Machine-learning estimates, not calculations

Calculations on Al(111) (Fm-3m) deposited on AgInO2(01-12) (R-3m) with ML-predicted r2SCAN+rVV10 (remark: this method failed a lab check: work of separation) yield a work of separation of 1.67 J/m². With ML-predicted r2SCAN+rVV10, we obtain for PrPt2(111) (Fd-3m) deposited on K2Se(111) (Fm-3m) (remark: this method failed a lab check: work of separation) a work of separation of 1.11 J/m². Calculations on Ta2Se(001) (P4/nmm) deposited on ScB12(100) (Fm-3m) with ML-predicted r2SCAN+rVV10 yield a work of separation of 0.57 J/m². With ML-predicted r2SCAN+rVV10, we obtain for RuO2(110) (P4_2/mnm) deposited on Mg2Si(110) (Fm-3m) (remark: this method failed a lab check: work of separation) a work of separation of 2.94 J/m².